Estimated by a model fitted to DFT

Formula & Method & Work of separation (WoS) [J/m^2] \\
\hline
SiC₂N₄(100) [Pn3̄m] deposited on PbS(100) [Fm3̄m] & surrogate r²SCAN+rVV10 & 0.52 \\